ML estimates for real and hypothetical materials:

According to ML-r2SCAN+rVV10, a-Si₉Sb₃₉As₅₂ (remark: a learned potential made the glass) has a density of 5.28 g/cm³.